Estimates for ideal, clean interfaces

crystal	method	remark	W$_{sep}$ [J m⁻²]
tetragonal Cu$_{2}$ZnSiTe$_{4}$ (001) deposited on cubic BaO (100)	ML-estimated r2SCAN+rVV10	-	0.63
rutile-type MgF$_{2}$ (101)/Cr (110) interface	ML-estimated r2SCAN+rVV10	this method failed a lab check: a work of adhesion's change between two substrates	0.72
P4/mmm CoPt(101) on P21/c La2Si2O7(011)	ML-estimated r2SCAN+rVV10	this method failed a lab check: work of separation	0.69
hexagonal WB$_{2}$ (0001) deposited on cubic Ba$_{3}$SnO (100)	ML-estimated r2SCAN+rVV10	-	2.15